ML-r2SCAN shifted to the HSE06 gap with spin–orbit coupling gives laurionite-type BaOHCl a birefringence at 589 nm of 0.0158.

ML-r2SCAN shifted to the HSE06 gap predicts that BeGeAsP [Cc] has a birefringence at 589 nm of 0.121.

ML-r2SCAN+U shifted to the HSE06 gap predicts that orthorhombic Ni2MgO5 [Cmcm, #63] has a birefringence at 589 nm of 0.64.

ML-r2SCAN+U shifted to the HSE06 gap predicts that NiZr(BO3)2 [R-3] has a birefringence at 589 nm of 0.083.

ML-r2SCAN+U shifted to the HSE06 gap gives rhombohedral Fe2VO8As [R3, #146] a birefringence at 589 nm of 0.071.

ML-r2SCAN+rVV10 shifted to the HSE06 gap gives tetragonal Ba2Sb4SiSe10 [P42/mbc, #135] a birefringence at 589 nm of 0.34.

ML-r2SCAN shifted to the HSE06 gap predicts that hexagonal RaZnCO3F2 [P63/m, #176] has a birefringence at 589 nm of 0.087.

ML-r2SCAN shifted to the HSE06 gap gives monoclinic TlSbNb2O8 [C2/m, #12] a birefringence at 589 nm of 0.066.